Approximate values from a learned model for known or invented materials:

BiNO4 (Cm), neutral N vacancy, N-rich by ML-r2SCAN → E_f 3.0 eV
Re(10-10)/BiOBr monolayer contact by ML-r2SCAN+rVV10 → ideal work of separation (unrelaxed) 0.6 J m⁻²
orthorhombic CaTi2O5(001) surface (Cmcm, no. 63) by ML-PBEsol → surface energy per unit area 0.8 J m⁻²
triclinic C8H5F3N2O (P-1, no. 2) by ML-HSE06 → predicted energy band gap 3.9 eV